{"compound": "In0.4375Ga0.5625As0.1875P0.8125/AlGaAs (Al fraction 0.875) heterojunction, pseudomorphic on GaAs(110)", "method": "ML-HSE06 + SOC", "remark": "this method failed a lab check", "conduction band lineup (second layer measured from the first layer) [eV]": 0.07}
{"compound": "ScSbSe3", "space_group": "P21/m", "system": "antimony antisite on the scandium site, growth conditions giving the lowest defect formation energy", "method": "ML-r2SCAN+rVV10 with HSE06 band edges", "remark": "further charges may be stable", "formation energy with the Fermi level at midgap [eV]": -0.04}
{"compound": "Hf3TiGe4O12", "space_group": "Aea2", "method": "ML-r2SCAN and r2SCAN+rVV10", "static dielectric constant κ": 16.3}
{"compound": "LaCu2(0001)/Cr2O3(0001) interface", "method": "ML-r2SCAN+rVV10 with HSE06 band edges", "remark": "this method failed a lab check", "Schottky barrier to the conduction band [eV]": 1.22}
{"compound": "crystalline MoAlN2–ZrO2 interface", "method": "ML-r²SCAN", "remark": "a learned potential made the glass; this method failed a lab check", "effective gate work function φm,eff [eV]": 3.65}
{"compound": "monolayer arsenene on Zr(10-10)", "method": "ML-r2SCAN+rVV10", "unrelaxed W_sep [J m-2]": 5.58}
{"compound": "Lu10PdSr3Se20", "space_group": "P21/c", "method": "ML-r²SCAN", "predicted bandgap energy [eV]": 0.43}
{"compound": "AuCs4OBr", "space_group": "I-4", "method": "ML-HSE", "predicted bandgap energy [eV]": 2.11}
{"compound": "InGaSb (In fraction 0.5625)/AlGaSb (Al fraction 0.5) heterojunction, pseudomorphic on In0.1875Al0.8125Sb(001)", "method": "ML-HSE06 + SOC", "remark": "this method failed a lab check", "valence band lineup (first layer measured from the second layer) [eV]": 0.26}
{"compound": "In3Ba", "space_group": "P63/mmc", "method": "ML-r²SCAN", "enthalpy of formation [eV per atom]": -0.45}
{"compound": "Cu9Ge", "space_group": "C2", "method": "ML-r²SCAN", "ħω_p [eV]": 6.65}
{"compound": "c-BN(001)–ScNiGa2 interface", "method": "ML-r2SCAN with HSE06 band edges", "remark": "this method failed a lab check", "Schottky barrier to the conduction band [eV]": 3.13}
{"compound": "MgYLaO4", "space_group": "P-3m1", "method": "ML-r²SCAN", "bulk elastic modulus [GPa]": 131}
{"compound": "Mg3Cr–ZrO2 interface", "method": "ML-r²SCAN", "remark": "a learned potential made the glass", "rigid work of separation [J m-2]": 2.06}
{"compound": "(211)-oriented Ti2SiTc surface", "space_group": "Fm-3m", "method": "ML-r²SCAN", "work function φ [eV]": 3.88}
{"compound": "Pt2Br3F5", "space_group": "P-1", "method": "ML-PBEsol+U", "remark": "without LO-TO splitting", "highest optical phonon frequency at Γ [cm^-1]": 535}
{"compound": "(010)-oriented FePrGe2O7 surface", "space_group": "P21/c", "method": "ML-r2SCAN+U", "remark": "4f levels left out", "IP [eV]": 6.60}
{"compound": "MnP", "space_group": "Pnma", "method": "ML-GGA-PBEsol", "predicted bandgap energy [eV]": 0.00}
{"compound": "Al2BeSiP4", "space_group": "I-42m", "method": "ML-r²SCAN", "r2SCAN electronic dielectric constant": 7.97}
{"compound": "Li11H6Pd7", "space_group": "Pmma", "method": "ML-r²SCAN", "shear modulus [GPa]": 33.9}
{"compound": "Im-3m Ta(110) on P63mc CdSe(11-20)", "method": "ML-r2SCAN+rVV10", "remark": "this method failed a lab check", "ideal work of separation [J m-2]": 2.21}
{"compound": "hafnium disulfide", "space_group": "R-3m", "system": "hydrogen interstitial", "method": "ML-r2SCAN+rVV10 with HSE06 band edges", "remark": "further charges may be stable", "(+1/0) thermodynamic transition level above the valence band edge [eV]": 1.76}
{"compound": "(001)-oriented Al28In2Ir15Mn15 surface", "space_group": "P4/mmm", "method": "an ML model of the study of adsorption in HSE06+D4 (starting from r2SCAN's structures)", "CO adsorption energy (HSE06+D4) [eV]": -1.14}
{"compound": "Ga3Zr6Sc2C4Br", "space_group": "P-6m2", "method": "ML-r²SCAN", "shear modulus [GPa]": 84}